ML estimates for materials that may not exist:

According to ML-r2SCAN+rVV10 with HSE06 band edges, a MgCl₂(0001)/MgO(100) junction has a valence band offset E_v(MgCl₂) − E_v(MgO) of -2.88 eV.

At the ML-r2SCAN+rVV10 with HSE06 band edges level, a Bi₂O₂Se(112)/cubic CdS(110) junction shows a valence band offset E_v(Bi₂O₂Se) − E_v(CdS) of 0.43 eV.

At the ML-r2SCAN meta-GGA level, Ca₈Ta₃Bi₈(0 0 1) [C2/m, No. 12] shows an E_vac − E_F of 3.10 eV.

At the ML-r2SCAN meta-GGA level, the interface between NbSn and amorphous ZrO₂ (remark: a learned potential made the glass) shows a W_sep (unrelaxed) of 0.66 J m⁻².